Read every value below as a machine-learned estimate of what the stated method would give, not as a calculation or measurement. Some random noise has been added.

What does estimated HSE06 give for the binding energy (positive if they attract) (between neutral defects) of the Be_Ge-Fe_Ge complex in diamond-cubic Ge (Fd-3m)? 0.1 eV.
If estimated HSE06 is used for La on Ge's site next to interstitial H in diamond-cubic Ge (Fd-3m), the resulting binding energy (positive if they attract) (between neutral defects) is about 1.9 eV.
The estimated HSE06 data give the binding energy (positive if they attract) (between neutral defects) for the Pd<sub>i</sub>–O<sub>Si</sub> pair in Si-I as about 2.32 eV.
In the estimated HSE06 description of diamond-cubic Ge (Fd-3m) containing the W_i defect attached to the P4V cluster, the capture energy (drop in energy on adding one neutral interstitial to the neutral cluster) is about 3.3 eV.
The entry for a vacancy with one Sn and two Al on neighbouring lattice sites in diamond cubic Si (Fd-3m) records the estimated HSE06 total complex binding energy (summed formation energies of the neutral constituents minus that of the neutral cluster) as about 3.4 eV.
Estimated interstitial binding energy (relative to the existing neutral cluster and a distant neutral interstitial, positive if bound) for interstitial Cu added to a vacancy whose nearest neighbours include one N in Si-I (estimated HSE06): 3.54 eV.
[estimated HSE06] The binding energy of the complex for neutral pair from neutral constituents (positive means attraction) for the Pd(Si)–Ag(Ge) complex in zinc blende SiGe (modeled as an ordered alloy) is about 0.70 eV.
Here the incremental interstitial binding energy for the complex formed when the Sc interstitial joins the vacancy-dopant cluster In3V in Si (silicon) (remark: all defects neutral) is given by estimated HSE06 as 1.38 eV.
Turning to a pair made of a lithium interstitial defect and beryllium at the silicon position in zinc-blende SiGe (an ordered alloy), the estimated HSE06 binding energy (positive if they attract) (between neutral defects) amounts to about 1.51 eV.
Using estimated HSE06, we find that the overall cluster binding energy (all species neutral, positive when more stable than the fully separated parts) for a monovacancy with one Sn and one Ge substituted in its first shell in elemental silicon-I is 2.07 eV.
The estimated HSE06 number for the stepwise interstitial binding energy of the complex formed when one Ti atom in an interstitial position joins a complex of one vacancy and three Be on adjoining lattice sites in diamond-cubic Ge (Fd-3m) (remark: all defects neutral) is 2.3 eV.
At the estimated HSE06 level, the interstitial trapping energy (energy before capture minus energy after, neutral charge states throughout) for the defect in diamond cubic Si (Fd-3m) made by adding an interstitial Ni atom to a single N2V defect is 2.2 eV.
For the association energy for neutral pair from neutral constituents (energy cost of separating the pair) of the boron–barium complex (B_Si–Ba_Si) in Si, estimated HSE06 yields about 0.9 eV.
